Tb4Zr4VSbO18 (ML-estimated highest phonon frequency: 820 cm-1)
pretty sure the ML-estimated formation enthalpy of K3Cd2I7Cl6 is -1.13 eV/at.